Estimated by a model fitted to DFT

estimated r2SCAN+rVV10 predicts that a tetragonal CuBSe2(103)/cubic GaP(110) junction has a work of separation of 0.7 J/m².
estimated r2SCAN+rVV10 predicts that a tetragonal BaCu2O2(001)/tetragonal Zn3P2(001) junction has a work of separation of 1.3 J/m².
estimated r2SCAN+rVV10 predicts that a hexagonal TiB2(10-12)/tetragonal Ba2CaWO6(110) junction (remark: this method failed a lab check: work of separation) has a work of separation of 2.4 J/m².
estimated r2SCAN+rVV10 predicts that a cubic ZrC(100)/hexagonal VP(10-10) junction has a work of separation of 1.9 J/m².
estimated r2SCAN+rVV10 gives a tetragonal RuO2(100)/tetragonal Pd4Se(110) junction a work of separation of 2 J/m².
estimated r2SCAN+rVV10 gives P-3m1 ZrS2(0001) on Fm-3m K2S(111) a work of separation of 0.3 J/m².
estimated r2SCAN+rVV10 gives Pm-3m LaSn3(111) on P-3m1 Mg3Sb2(0001) (remark: this method failed a lab check: work of separation) a work of separation of 0.9 J/m².
estimated r2SCAN+rVV10 gives P63/mmc PtSb(10-10) on P4132 Nb3Al2C(110) a work of separation of 2.8 J/m².
estimated r2SCAN+rVV10 gives a hexagonal Ti3Al(0001)/cubic BaZrO3(100) junction (remark: this method failed a lab check: work of separation) a work of separation of 1.9 J/m².
estimated r2SCAN+rVV10 predicts that a rhombohedral TeO3(10-11)/trigonal CaSb2O6(11-20) junction has a work of separation of 2 J/m².
estimated r2SCAN+rVV10 gives P63/mcm Y5Si3(10-10) on I41/amd Sn(101) a work of separation of 2.3 J/m².
estimated r2SCAN+rVV10 predicts that Ir(111) on top of B-terminated ScB2(0001) (remark: this method has passed no lab check, and failed one on pairs that react) has a work of separation of 5.2 J/m².
estimated r2SCAN+rVV10 gives P4/mmm NbIr(100) on I-42d MgSiAs2(100) (remark: this method failed a lab check: work of separation) a work of separation of 3.2 J/m².
estimated r2SCAN+rVV10 predicts that a tetragonal Pt3Ge(101)/cubic Tl2PtCl6(100) junction (remark: this method failed a lab check: work of separation) has a work of separation of 0.6 J/m².
estimated r2SCAN+rVV10 gives AgMg(110) on top of ZrSi2(001) (remark: this method has passed no lab check, and failed one on pairs that react) a work of separation of 1.9 J/m².
estimated r2SCAN+rVV10 gives a hexagonal ThIr5(0001)/trigonal Ac2O3(0001) junction (remark: this method failed a lab check: work of separation) a work of separation of 2.1 J/m².
estimated r2SCAN+rVV10 predicts that Os(0001) on V-ended V2AlC(0001) (211 MAX structure) (remark: this method has passed no lab check, and failed one on pairs that react) has a work of separation of 6.2 J/m².
estimated r2SCAN+rVV10 gives Fm-3m Pt(111) on P63mc BeO(0001)A (remark: this method failed a lab check: work of separation) a work of separation of 1.3 J/m².
estimated r2SCAN+rVV10 predicts that a hexagonal LaCu2(10-10)/cubic InAs(111)A junction (remark: this method failed a lab check: work of separation) has a work of separation of 2 J/m².
estimated r2SCAN+rVV10 predicts that a tetragonal In(001)/cubic ScRh3(110) junction has a work of separation of 3.4 J/m².
estimated r2SCAN+rVV10 predicts that a cubic YIr2(110)/cubic ZrIr3(100) junction has a work of separation of 4.6 J/m².
estimated r2SCAN+rVV10 predicts that a tetragonal Ta3B2(100)/cubic RbF(100) junction (remark: this method failed a lab check: work of separation) has a work of separation of 0.7 J/m².
estimated r2SCAN+rVV10 gives an orthorhombic KAs(001)/cubic ScPdSb(110) junction a work of separation of 0.8 J/m².
estimated r2SCAN+rVV10 predicts that a cubic Ac(111)/orthorhombic MoP2(111) junction has a work of separation of 2.7 J/m².
estimated r2SCAN+rVV10 predicts that a cubic Ti2C(110)/cubic Ni3Ge(110) junction has a work of separation of 5.2 J/m².
estimated r2SCAN+rVV10 gives Fm-3m NbN(100) on Fm-3m SnTe(100) (remark: this method failed a lab check: work of separation) a work of separation of 1.3 J/m².
estimated r2SCAN+rVV10 predicts that a tetragonal TiSb2(101)/cubic LiTl(100) junction has a work of separation of 1.3 J/m².
estimated r2SCAN+rVV10 gives a cubic ZnS(110)/cubic Ho2O3(110) junction a work of separation of 1.4 J/m².
estimated r2SCAN+rVV10 gives a hexagonal Sc5Si3(0001)/hexagonal Ta2AlC(0001) junction a work of separation of 4 J/m².
estimated r2SCAN+rVV10 predicts that an orthorhombic PtGe2(010)/cubic LaTe(100) junction has a work of separation of 1.6 J/m².
estimated r2SCAN+rVV10 predicts that P63/m Nb3Se4(10-10) on P4132 Mo3Al2C(110) has a work of separation of 2.3 J/m².
estimated r2SCAN+rVV10 gives a tetragonal V5Si3(101)/tetragonal Ti5Se4(100) junction a work of separation of 2 J/m².